To the reader: each result here is what a machine-learned model estimates the named functional would give, not a calculation or measurement. Some random noise has been added.

According to ML-estimated HSE06, the binding energy (positive if they attract) (between neutral defects) for the Ta interstitial paired with Si at the B position in BN (F-43m) equals about 0.44 eV.
In ML-estimated HSE06, the association energy for neutral pair from neutral constituents (positive if bound) associated with the aluminum-gold pair (Al_Ge–Au_i) in Ge (germanium) is 0.96 eV.
The film-substrate work of separation (including relaxation, with the impurity remaining on the surface where it is more stable) obtained with ML-estimated r²SCAN+rVV10 for Sn(100) on matlockite-type LaOBr(001) with Cl impurities at 2.9e14 cm⁻² trapped beneath the film (remark: this method failed a lab check: a work of adhesion's change between two substrates) is 0.32 J m⁻².
The ML-estimated r²SCAN interfacial work of separation (both surfaces relaxed, impurity retained by the one that binds it more strongly) for the Au(111)/lithium niobate-type LiTaO<sub>3</sub>(10-10) boundary decorated with an amount of Cl equivalent to 2/3 ML (remark: not checked against measurements) is 0.14 J m⁻².
ML-estimated r²SCAN predicts the dopant segregation energy (best interface site relative to the semiconductor interior, negative if the interface is preferred) for Mg substituting for Si placed at the Er-on-Si(110) interface (remark: an idealized interface) to be -4.2 eV.
We consider the interface between AgMg(110) and aluminium diboride-type ScB<sub>2</sub>(10-11) containing C at a coverage of 0.25 ML (remark: this method has passed no lab check, and failed one on pairs that react), for which the ML-estimated r²SCAN+rVV10 relaxed separation work (lower of the values for leaving the impurity on the film or on the substrate) is about 1.82 J m⁻².
System: Mo on the Ti site adjacent to the B interstitial in rutile titania; functional: ML-estimated HSE06; association energy for neutral defects (> 0 is attractive): 1.64 eV.
System: the Cu$_{\mathrm{Ge}}$-Pt$_{\mathrm{Ge}}$ associate in α-germanium; functional: ML-estimated HSE06; binding energy (positive means attraction) for neutral defects: 0.13 eV.
The ML-estimated r²SCAN+rVV10 functional places the work of separation for the Sn(100)/tugarinovite-type MoO<sub>2</sub>(-101) interface with 7.4e14 S atoms per square centimetre (remark: this method has passed no lab check, and failed one on pairs that react) at 0.8 J m⁻².
The complex binding energy for neutral pair from neutral constituents (isolated defects minus complex) for F_i-Sc_Si in Si, according to ML-estimated HSE06, is 2.2 eV.
For N at an interstitial site at the interface of Y<sub>2</sub>Zr<sub>2</sub>O<sub>7</sub> on Si<sub>3</sub>Ge(001) (remark: an idealized interface; a learned potential made the glass), the segregation energy (minimum dopant energy over interface sites minus its energy within the semiconductor) at the ML-estimated r²SCAN level of theory is about -0.9 eV.
With exchange and correlation described by ML-estimated r²SCAN+rVV10, the relaxed work of separation for the Ni(001)/rutile-type RuO<sub>2</sub>(110) stack with 8.9e14 atoms/cm² of Zr between the layers (remark: this method has passed no lab check, and failed one on pairs that react) is about 2.96 J m⁻².
For a system consisting of a single Au interstitial at the plane of contact between Hf<sub>5</sub>Ge<sub>3</sub> (Mn5Si3 type) and Si(100) (remark: an idealized interface), the ML-estimated r²SCAN segregation energy (minimum dopant energy over interface sites minus its energy within the semiconductor) is -2.99 eV.
